Estimated by a model fitted to DFT

ML-predicted r²SCAN+rVV10 gives a cubic SrHg(110)/tetragonal VNi3(112) junction a separation work of 2.54 J/m2.
ML-predicted r²SCAN+rVV10 predicts that P63/mmc Tm(10-10) on P4/mmm TiAl(110) has a separation work of 2.53 J/m2.
ML-predicted r²SCAN+rVV10 gives a bcc V(100)/hexagonal SrIn2P2(0001) junction (remark: this method failed a lab check: work of separation) a separation work of 2.24 J/m2.
ML-predicted r²SCAN+rVV10 predicts that P63/mmc BN(0001) on Pnma BaBr2(001) has a separation work of 0.32 J/m2.
ML-predicted r²SCAN+rVV10 gives a cubic VN(100)/1T-PtTe2(0001) junction a separation work of 0.79 J/m2.
ML-predicted r²SCAN+rVV10 gives a L10 MnPt(101)/rock-salt LiF(100) junction (remark: this method failed a lab check: work of separation) a separation work of 0.48 J/m2.
ML-predicted r²SCAN+rVV10 gives a tetragonal YSi2(001)/cubic Ge(110) junction (remark: this method failed a lab check: work of separation) a separation work of 1.43 J/m2.
ML-predicted r²SCAN+rVV10 predicts that a fcc Ni(100)/rhombohedral RbYS2(0001) junction (remark: this method failed a lab check: work of separation) has a separation work of 0.34 J/m2.
ML-predicted r²SCAN+rVV10 gives La(001) on PbWO4(001) (scheelite structure) (remark: this method failed a lab check: a work of adhesion's change between two substrates) an ideal work of separation (W_sep) of 1.63 J/m2.
ML-predicted r²SCAN+rVV10 gives P3121 AlPO4(10-10) on R-3c Ga2O3(01-12) a separation work of 1.06 J/m2.
ML-predicted r²SCAN+rVV10 predicts that Pmn21 Ag3PS4(100) on R-3m BaTiF6(11-20) has a separation work of 0.21 J/m2.
ML-predicted r²SCAN+rVV10 gives a perovskite YScO3(110)/rhombohedral Bi2Te2S(0001) junction a separation work of 0.36 J/m2.